Formula; Space group; Method; Hole mass [m_e]
HgSrTe2; R-3m; ML-r2SCAN+rVV10; 0.78